Surrogate-model predictions

| crystal | symmetry | case | theory | remark | result |
|---|---|---|---|---|---|
| wurtzite AlN | - | Li substituting for Al paired with a missing Al atom | ML-HSE06 | shallow levels aren't counted | -1/-2 level, VBM-referenced 2.27 eV |
| theta-Al2O3 | C2/m | Sr substituting for Al adjacent to the Al vacancy | estimated HSE06 | shallow levels aren't counted | transition level above valence band (-1/-2) 1.96 eV |